Surrogate-model predictions

ML-predicted HSE06 hybrid DFT gives the Cu_i-Cl_O complex in m-zirconium dioxide a pairing energy (energy cost of separating the pair) for (Cl_O–Cu_i)⁺³ formed from Cl_O⁺¹ + Cu_i⁺² of -0.13 eV.